| Crystal | Space group | Case | Theory | Result |
|---|---|---|---|---|
| orthorhombic Cu1 F2 Pu1 | No. 63 | - | ML-r2SCAN | energy offset of the next same-spin conduction band 0.08 eV |
| cubic Ba1 Mg1 Sn1 Sr1 | No. 216 | - | ML-r2SCAN | density of electronic states at ε_F 0.233 per eV per atom |
| tetragonal sodium sulfhydrate | No. 87 | (211) face | ML-r2SCAN+rVV10 | isotropic surface stress f (tensile positive) 0.17 N/m |
| Sn2Bi2Te3Se3 | P2/m | - | ML-r2SCAN+rVV10 | Debye characteristic temperature from the first moment of the phonon spectrum 176 K |
| La2MgRuS6 | R-3 | - | ML-r2SCAN | vibrational Helmholtz free energy at 200 K 16.3 meV/atom |
| SrNi | Pnma | - | ML-r2SCAN | spectral width of the hyperbolic regime 0.000 eV |
| tetragonal ordered Nb2Al1.5Ga1.5PdRh | No. 99 | - | ML-r2SCAN | R(450 nm) 50.6 % |
| CsZn(CO3)F | P-62m | - | ML-r2SCAN | maximum longitudinal piezoelectric strain coefficient 0.4 pC/N |
| monoclinic O8 P2 Sm1 Ti1 | No. 5 | - | ML-r2SCAN+U | inverse volume compressibility 84 GPa |
| Rh(100)/BaTe3(101) interface | - | - | ML-r2SCAN+rVV10 | interface dipole potential step ΔV 0.67 eV |
| cubic As1 Au1 Sb1 | No. 198 | - | ML-r2SCAN | elastic tensor component C11 138 GPa |
| YF5 | P2/m | - | ML-r2SCAN+rVV10 | B/G 2.10 |
| rhombohedral Be1 F7 Li1 Ti1 | No. 146 | - | ML-DD-r2SCANH with spin-orbit coupling | DD-r2SCANH minimum direct gap minus fundamental gap 0.009 eV |
| beta-NaFeO2-type lithium gallium diselenide | - | at 300 K | ML-r2SCAN | lattice contribution to the thermal conductivity 7.9 W/mK |
| monoclinic Ag2 Au7 Cu2 Pd5 Zn1 | No. 12 | - | ML-r2SCAN | interband contribution to ε_2 at 2 eV 13.7 |
| trigonal Ag1 Hf4 Ir2 Ni2 Sn1 | No. 156 | - | ML-r2SCAN | crystal density 14.0 g/cm3 |
| rhombohedral Si1 Zn1 | No. 166 | - | ML-r2SCAN | product of resistivity and electron mean free path along the most favourable axis 9.3 ×10⁻¹⁶ Ω m² |
| tetragonal scandium(III) fluoride | No. 127 | (201) face | ML-r2SCAN | E − E_VBM of occupied surface states 0.86 eV |
| monoclinic Cr1 Se4 Ta2 Te2 | No. 7 | - | ML-r2SCAN+rVV10 | DOS(E_F) 0.356 per eV per atom |
| triclinic C12H22N4 | No. 2 | at 300 K | ML-r2SCAN | median heat-carrier speed 2.70 km/s |
| LiTaAl4RuC | Amm2 | - | ML-r2SCAN | solar absorptivity of the opaque material 48.0 % |
| rhombohedral Ce1 H1 I2 | No. 160 | - | ML-HSE06 | predicted min. direct gap 3.45 eV |
| Ca8Mg3Zn2Ag11 | P4/mbm | - | ML-r2SCAN | interband contribution to ε_2 at 1 eV 29.0 |
| Mn2SnS4 | Cmmm | (110) surface | ML-r2SCAN | E − E_VBM of occupied surface states 0.298 eV |
| tetragonal Co1 Hf5 Ni4 | No. 123 | - | ML-r2SCAN | interband contribution to ε_2 at 1.25 eV 18.2 |
| CoPdSi2 | P4/mmm | - | ML-r2SCAN | lowest bulk plasmon energy 20.7 eV |
| orthorhombic C1 Ir1 Si2 | No. 25 | - | ML-r2SCAN | solar absorptivity of the opaque material 55.4 % |
| orthorhombic Pd3 Ti1 | No. 63 | - | ML-r2SCAN | minimum reflectance of the dip 58.1 % |
| Nb5SiB2 T2 phase | - | - | ML-r2SCAN | ρλ along the worst axis 21.9 ×10⁻¹⁶ Ω m² |
| monoclinic Al10 Ga1 Mg4 Si6 Zn5 | No. 13 | - | ML-r2SCAN | elastic tensor component C66 34.6 GPa |
| trigonal As1 Cu1 Sn1 | No. 156 | - | ML-r2SCAN | crystal density 6.78 g/cm3 |
| monoclinic ordered ZrSn1.8Ge1.2O8 | No. 4 | - | ML-HSE06 | birefringence Δn 0.058 |